Surrogate-model predictions

Task: estimate the ML-hybrid DFT (HSE06) result for In on a lattice site next to Pd on a lattice site (In_Si–Pd_Si) in silicon.
Answer: complex binding energy for neutral pair from neutral constituents (isolated defects minus complex) 1.21 eV

Q: What does ML-hybrid DFT (HSE06) give for H at an interstitial site next to Li at an interstitial site (H_i–Li_i) in hexagonal boron nitride?
A: The complex binding energy for H_i[-1] + Li_i[+1] → (H_i–Li_i)[0] (isolated defects minus complex) is 2.05 eV.